Rough figures, taken from calculations and perturbed at random

With approximate HSE06, we obtain for substitutional P on the C site immediately neighbouring one P atom in place of a host Si atom in 4H-SiC (space group P63mc) a +2/0 level relative to the VBM of 3 eV.